These calculated values have been blurred a little, so none is exact.

With approximate r2SCAN with HSE06 band edges, the p-type Schottky barrier for ScIn3 on Ga2AsSb(001) (remark: this method failed its lab check) is 0.5 eV.
We consider the B-H pair (B_Al–H_i) in wurtzite AlN, for which the approximate HSE06 metastable Ec − ε(0/1−) is 2.2 eV.
As for the interface of InGaAs (12.5% In) with InGaP (62.5% In), strained to InP (001), the valence-band edge of the first layer above that of the second layer with approximate HSE06 with spin–orbit coupling comes out at about 0.46 eV.
Density functional theory with approximate r²SCAN puts the energy with respect to the main interfacial site when replacing gallium in the first atomic layer of In0.5Ga0.5P for Ge_Ga or Ge_In at the In0.5Ga0.5P/GaAs(001) interface (at a coverage of 1.56 × 10¹⁴ atoms cm⁻²) at 0.1 eV.
Note that the approximate r²SCAN Eb (solute–vacancy, positive = attractive) for Ag-vacancy-assisted migration of Ag-site W in fcc Ag (Fm-3m, No. 225) (remark: The lowest form has the vacancy as far from the guest as the definition allows, so they may repel, and be kept together only by the definition) is -0.03 eV.
In the approximate HSE06 with spin–orbit coupling description of the interface of Si with SiGe (75% Ge), strained to Ge (110), the valence-band edge of the first layer above that of the second layer is -0.45 eV.
When N-vacancy-assisted migration of N-site P in zinc-blende BN (F-43m, No. 216, q=+1) is treated with approximate HSE06, the 3D migration barrier is 7.14 eV.
Approximate r²SCAN predicts the lowest energy found relative to the nearest-neighbour configuration for defects 5.68 Å apart in charge state +2 for the P-Sb pair (P_Ge–Sb_Ge) in diamond-cubic Ge to be about 0.0 eV.
For a tetragonal CuGaSe2(103)/orthorhombic Sr3Sn2O7(001) junction, the ideal work of separation expected from approximate r2SCAN+rVV10 is about 1.50 J/m².
For the ε(1−/3−) − Ev of the Sr-Y pair (Sr_Hf–Y_Hf) in ordered Hf0.5Zr0.5O2 (Pc, No. 7, chemically ordered alloy), approximate HSE06 yields 1.28 eV.
The approximate HSE06 with spin–orbit coupling functional places the change in electron barrier height (ΔΦB,n) for a-Ti0.50(Si,Ge)0.50/Si0.5Ge0.5 (wide contact sample 9, dopant: C on Ge, plane 3, site 5, NN: 2 Ge, 2 Si) at 0.0 eV.
Our approximate HSE06 estimate of the metastable Ec − ε(2−/3−) for the Ga-Ga pair (Ga_Hf–Ga_Hf) in ordered Hf0.5Zr0.5O2 (Pc, No. 7, chemically ordered alloy) is about 0.3 eV.
